- Mo(100) deposited on SrY₂O₄(001): ML-r2SCAN+rVV10 (remark: this method failed a lab check) ideal work of separation (W_sep) 1.75 J/m²
- TmMg(100) deposited on BaHCl(001): ML-r2SCAN+rVV10 (remark: this method failed a lab check) ideal work of separation (W_sep) 0.55 J/m²
- GaP(100) deposited on CeO₂(111): ML-r2SCAN+rVV10 (remark: this method failed a lab check) ideal work of separation (W_sep) 1.25 J/m²
- Na(110) deposited on ScAlO₃(100): ML-r2SCAN+rVV10 (remark: this method failed a lab check) ideal work of separation (W_sep) 0.75 J/m²
- Pnma Mg2SiO4(100) on Fm-3m NaF(100): ML-r2SCAN+rVV10 (remark: this method failed a lab check) ideal work of separation (W_sep) 0.94 J/m²
- Au(111) deposited on Ti₂N(110): ML-r2SCAN+rVV10 (remark: this method failed a lab check) ideal work of separation (W_sep) 4.17 J/m²
- Pbcn W2C(010) on Fd-3m MgSc2S4(100): ML-r2SCAN+rVV10 (remark: this method failed a lab check) ideal work of separation (W_sep) 2.24 J/m²
- GeSe(001) deposited on AgScO₂(0001): ML-r2SCAN+rVV10 (remark: this method failed a lab check) ideal work of separation (W_sep) 1.36 J/m²
- Im-3m W(100) on I41/amd ZrSiO4(100): ML-r2SCAN+rVV10 (remark: this method failed a lab check) ideal work of separation (W_sep) 1.89 J/m²
- R-3m CdCN2(01-12) on Fm-3m NdS(100): ML-r2SCAN+rVV10 (remark: this method failed a lab check) ideal work of separation (W_sep) 1.15 J/m²
- cubic GaN(110) deposited on MnS(100): ML-r2SCAN+rVV10 (remark: this method failed a lab check) ideal work of separation (W_sep) 1.53 J/m²
- C2/c Pd5B2(100) on Cmce Ba2PdF6(100): ML-r2SCAN+rVV10 (remark: this method failed a lab check) ideal work of separation (W_sep) 0.90 J/m²
- MoN(101̄0) deposited on ZnAl₂S₄(110): ML-r2SCAN+rVV10 (remark: this method failed a lab check) ideal work of separation (W_sep) 1.24 J/m²
- I-43d Bi4Si3O12(110) on I-43m Li3NbO4(100): ML-r2SCAN+rVV10 (remark: this method failed a lab check) ideal work of separation (W_sep) 0.72 J/m²
- LaOBr(001) deposited on Ga₂Te₅(121): ML-r2SCAN+rVV10 (remark: this method failed a lab check) ideal work of separation (W_sep) 0.20 J/m²
- MoSe₂(0001) deposited on Cu₂O(110): ML-r2SCAN+rVV10 (remark: this method failed a lab check) ideal work of separation (W_sep) 0.72 J/m²
- SnS(100) deposited on MgSb₂O₆(100): ML-r2SCAN+rVV10 (remark: this method failed a lab check) ideal work of separation (W_sep) 0.54 J/m²
- 4H SiC(0001)A on Fm-3m HfO2(111): ML-r2SCAN+rVV10 (remark: this method failed a lab check) ideal work of separation (W_sep) 2.61 J/m²
- BPO₄(100) deposited on Li₂PdO₂(001): ML-r2SCAN+rVV10 (remark: this method failed a lab check) ideal work of separation (W_sep) 0.37 J/m²
- P21/c TaON(100) on Pm-3m BaSnO3(110): ML-r2SCAN+rVV10 (remark: this method failed a lab check) ideal work of separation (W_sep) 2.18 J/m²
- Hf₅Al₃N(101̄0) deposited on 6H SiC(101̄0): ML-r2SCAN+rVV10 (remark: this method failed a lab check) ideal work of separation (W_sep) 4.16 J/m²
- Fe₃C(110) deposited on SrTa₂O₆(001): ML-r2SCAN+rVV10 (remark: this method failed a lab check) ideal work of separation (W_sep) 1.46 J/m²
- Fm-3m ErAs(100) on R-3c Ga2O3(0001): ML-r2SCAN+rVV10 (remark: this method failed a lab check) ideal work of separation (W_sep) 1.46 J/m²
- Sb₂S₃(100) deposited on AgTaF₆(001), coincidence cell 3: ML-r2SCAN+rVV10 (remark: this method failed a lab check) ideal work of separation (W_sep) 0.39 J/m²
- TiO(201̄) deposited on K₂Se(110): ML-r2SCAN+rVV10 (remark: this method failed a lab check) ideal work of separation (W_sep) 0.72 J/m²
- Fm-3m Co2MnAl(110) on Fm-3m Rh(110): ML-r2SCAN+rVV10 (remark: this method failed a lab check) ideal work of separation (W_sep) 4.76 J/m²
- CuCl(110) deposited on MgS(100): ML-r2SCAN+rVV10 (remark: this method failed a lab check) ideal work of separation (W_sep) 0.47 J/m²
- CoSi₂(111) deposited on cubic C(100): ML-r2SCAN+rVV10 (remark: this method failed a lab check) ideal work of separation (W_sep) 4.27 J/m²
- tetragonal MoO₂(100) deposited on RuSe₂(100): ML-r2SCAN+rVV10 (remark: this method failed a lab check) ideal work of separation (W_sep) 0.83 J/m²
- 1T'-MoTe₂(001) deposited on SrS₂(100), coincidence cell 2: ML-r2SCAN+rVV10 (remark: this method failed a lab check) ideal work of separation (W_sep) 0.36 J/m²
- Pnma Ru2Si(010) on R-3m Sb2Te2Se(0001): ML-r2SCAN+rVV10 (remark: this method failed a lab check) ideal work of separation (W_sep) 1.32 J/m²
- Mg₂Si(110) deposited on CuGaTe₂(110): ML-r2SCAN+rVV10 (remark: this method failed a lab check) ideal work of separation (W_sep) 1.36 J/m²